Approximate values from a learned model for materials that may not exist:

compound  symmetry  system  method  electron band mass [m_0]
CsF$_6$KSi  P$\bar{1}$, #2  -  ML-r2SCAN  0.53
NNd$_2$O$_{10}$PTi$_3$  P2/m, #10  -  ML-r2SCAN  3.4
C11H17NO3  P1  -  ML-r²SCAN+rVV10  7.3
DyMoO4Br  C2/m  -  ML-r2SCAN  1.53
RaIrF6  Amm2  -  ML-r2SCAN  22.9
Sr3H5F  Cmcm  -  ML-r2SCAN  0.77
CuSO4  C2/c  -  ML-r²SCAN+U  17.8
F$_6$GeHg$_3$Se$_2$  P$\bar{3}$m1, #164  -  ML-r²SCAN+rVV10  0.57
Ni$_6$O$_{32}$S$_3$Se$_3$Ti$_4$  P4$_1$2$_1$2, #92  -  ML-r²SCAN+U  14.2
HgLi$_2$Se$_2$SnTe$_2$  C2, #5  -  ML-r²SCAN+rVV10  0.216
Bi$_2$NiO$_6$  Pnnm, #58  -  ML-r²SCAN+U  0.272
Al$_2$CaO$_6$Ti  Cc, #9  -  ML-r2SCAN  8.4
Dy$_6$O$_{12}$Te  R$\bar{3}$, #148  -  ML-r²SCAN+rVV10  0.75
Ba$_2$O$_8$Pd$_3$  R$\bar{3}$m, #166  -  ML-r2SCAN  2.46
BaO$_6$Ti$_2$Zn  C2/c, #15  -  ML-r²SCAN+rVV10  3.9
Ac2MgMnO6  Fm-3m  -  ML-r²SCAN+U  1.10
SrCoCrO5  C2/c  -  ML-r²SCAN+U  2.40
Li$_2$Na$_{15}$Nb$_3$O$_{29}$V$_4$  Pc, #7  -  ML-r2SCAN  17.2
Hf$_8$OS$_8$Se$_7$  P2$_1$, #4  carriers: electrons  ML-HSE06 with spin-orbit coupling where it matters, over all directions  0.82
AcN$_4$Na$_2$Re  Pmn2$_1$, #31  -  ML-r2SCAN  1.68
As$_2$GaO$_6$  P6$_3$, #173  -  ML-r2SCAN  0.66
Lu3Sc5O12  P1  -  ML-r2SCAN  1.42
Ca$_2$Ni$_2$O$_9$Ta$_2$  P$\bar{3}$c1, #165  -  ML-r²SCAN+U  10.8
Ag$_6$Cl$_8$Mg  Fm$\bar{3}$m, #225  -  ML-r²SCAN+rVV10  0.32
CeP$_6$Sr$_3$Th$_2$  C2/m, #12  -  ML-r²SCAN+rVV10  16.2
H$_2$Mg$_4$Mo$_3$N$_8$  Pmmn, #59  -  ML-HSE06 with spin-orbit coupling where it matters, over all directions  0.73
Bi$_3$FeO$_{16}$S$_2$Sb$_3$  C2, #5  -  ML-r2SCAN  1.12
BaCoF$_6$Sr  P$\bar{3}$1c, #163  -  ML-r²SCAN+U+rVV10  44
As$_2$HgS$_4$  P2$_1$, #4  -  ML-r2SCAN  0.67
NaYCl4  C2/c  -  ML-r²SCAN+U  2.9
layered perovskite F$_4$MnRb$_2$  -  -  ML-r²SCAN+U  0.51
AgErO$_8$W$_2$  I4$_1$/a, #88  -  ML-r2SCAN  2.14